MnAs5S8 (#166) | ML-DFT-r2SCAN | incompressibility: 30.5 GPa